# A fitted model's guesses for possibly hypothetical materials

compound & symmetry & method & optical dielectric constant (imaginary part, 633 nm) \\
\hline
rhombohedral Mg12Ti5Ni3Sb4 & R3m & ML-DFT-r2SCAN & 22.3 \\
orthorhombic CaYZr4Pt2 & Amm2 & ML-DFT-r2SCAN & 20.6 \\
tetragonal Pb9ZrAl2 & P4/mmm & ML-DFT-r2SCAN & 28.0 \\
tetragonal Rh3IrIn4 & P4/mmm & ML-DFT-r2SCAN & 15.1 \\
hexagonal YGa2Zn3 & P6/mmm & ML-DFT-r2SCAN & 31.1 \\
Ti2PSe2 & P63/mmc & ML-r2SCAN+rVV10 & 11.3 \\
Zr2FeRu2 & P4/mbm & ML-DFT-r2SCAN & 30.4 \\
monoclinic Sc3PdGa3 & C2/m & ML-DFT-r2SCAN & 14.4 \\
orthorhombic Ta2MgC & Pmc2_1 & ML-DFT-r2SCAN & 18.5 \\
tetragonal Pd9RuAl2 & P4/mmm & ML-DFT-r2SCAN & 25.0 \\
orthorhombic Ga3Cu9Au2 & Immm & ML-DFT-r2SCAN & 11.2 \\
cubic TmRu3Ge & Pm-3m & ML-DFT-r2SCAN & 19.7 \\
cubic Ca2Pd6Sb & Fm-3m & ML-DFT-r2SCAN & 15.2 \\
cubic ZrSn & Fm-3m & ML-r2SCAN+rVV10 & 16.7 \\
tetragonal Ga2TaTiN & P4/mmm & ML-DFT-r2SCAN & 21.7 \\
orthorhombic Ca5InAgIr2 & Immm & ML-DFT-r2SCAN & 12.6 \\
hexagonal YZrB4 & P6/mmm & ML-DFT-r2SCAN & 11.2 \\
tetragonal Zr2SnGeTe2 & P-4m2 & ML-DFT-r2SCAN & 16.8 \\
BaMg2PdGa & I4mm & ML-DFT-r2SCAN & 12.9 \\
La2Zn4Al3Hf & P-4m2 & ML-DFT-r2SCAN & 25.4 \\
rhombohedral KIr6Ga12 & R-3m & ML-DFT-r2SCAN & 14.1 \\
tetragonal Pd5AgGe & P4/mmm & ML-DFT-r2SCAN & 17.0 \\
tetragonal Y4AuAl3 & P4/mmm & ML-DFT-r2SCAN & 26.1 \\
MgSc2Zr3C6 & C2/m & ML-DFT-r2SCAN & 12.0 \\
tetragonal NbRh2P2 & I4/mmm & ML-DFT-r2SCAN & 23.6 \\
tetragonal ZrNbMo & I4mm & ML-DFT-r2SCAN & 28.8 \\
orthorhombic Ba4SbTe3 & Cmmm & ML-r2SCAN+rVV10 & 1.3 \\
monoclinic Ca3Cu14Si4F3 & P2/c & ML-DFT-r2SCAN & 12.8 \\
monoclinic Y3Ti3Al9Ag2Ru2 & Cm & ML-DFT-r2SCAN & 21.2 \\
MgAuSc6 & P-6m2 & ML-DFT-r2SCAN & 17.8 \\
monoclinic Ca5Au4 & C2/m & ML-DFT-r2SCAN & 8.8 \\
W4ZnB & P4/mcc & ML-DFT-r2SCAN & 26.6 \\